1. melt-quenched amorphous SiScON (34.6 at.% Si, 1.1 at.% Sc, 51.5 at.% O and 12.9 at.% N): ML-HSE06 hybrid DFT (remark: a learned potential made the glass) predicted gap with tail states 4.69 eV
2. amorphous Sb81Mg19 oxynitride with 7% N: ML-r2SCAN meta-GGA (remark: a learned potential made the glass) predicted gap with tail states 2.31 eV
3. amorphous Si31Ge14Sb8S39Se8: ML-HSE06 hybrid DFT (remark: a learned potential made the glass) predicted gap without tail states 2.21 eV
4. amorphous Te56Ge12S32: ML-HSE06 hybrid DFT (remark: a learned potential made the glass) predicted gap without tail states 1.57 eV
5. melt-quenched amorphous S-As-Si (30 at.% As and 11 at.% Si, balance S): ML-HSE06 hybrid DFT (remark: a learned potential made the glass) predicted gap without tail states 2.92 eV
6. melt-quenched amorphous S-As-Si (18 at.% As and 17 at.% Si, balance S): ML-r²SCAN+D3 (remark: a learned potential made the glass) predicted gap without tail states 2.55 eV
7. melt-quenched amorphous As-S-Se-Ge (26 at.% S, 24 at.% Se and 20 at.% Ge, balance As): ML-HSE06 hybrid DFT (remark: a learned potential made the glass) predicted gap without tail states 2.25 eV
8. melt-quenched amorphous SiTiON (33.6 at.% Si, 1 at.% Ti, 57.5 at.% O and 7.8 at.% N): ML-r2SCAN meta-GGA (remark: a learned potential made the glass) predicted gap with tail states 2.90 eV
9. melt-quenched amorphous silicon magnesium scandium oxide (Mg/(Si+Mg+Sc) = 0.21, Sc/(Si+Mg+Sc) = 0.07): ML-r2SCAN meta-GGA (remark: a learned potential made the glass) predicted gap with tail states 4.38 eV
10. melt-quenched amorphous Te-Sb-Ge (20 at.% Sb and 13 at.% Ge, balance Te): ML-HSE06 hybrid DFT (remark: a learned potential made the glass) predicted gap without tail states 1.18 eV
11. melt-quenched amorphous Se-Ga-Ge (24 at.% Ga and 22 at.% Ge, balance Se): ML-r²SCAN+D3 (remark: a learned potential made the glass) predicted gap without tail states 1.78 eV
12. melt-quenched amorphous silicon yttrium oxide (Si$_{0.96}$Y$_{0.04}$O$_{1.98}$): ML-HSE06 hybrid DFT (remark: a learned potential made the glass) predicted gap with tail states 6.26 eV
13. amorphous Sb93Al7 oxide: ML-HSE06 hybrid DFT (remark: a learned potential made the glass) predicted gap with tail states 3.45 eV
14. amorphous Si60Al40 oxynitride with 35% N: ML-HSE06 hybrid DFT (remark: a learned potential made the glass) predicted gap with tail states 4.52 eV
15. melt-quenched amorphous aluminum silicon yttrium oxide (Si/(Al+Si+Y) = 0.33, Y/(Al+Si+Y) = 0.14): ML-r2SCAN meta-GGA (remark: a learned potential made the glass) predicted gap with tail states 4.47 eV
16. amorphous As77Sr23 oxynitride with 22% N: ML-r2SCAN meta-GGA (remark: a learned potential made the glass) predicted gap with tail states 2.69 eV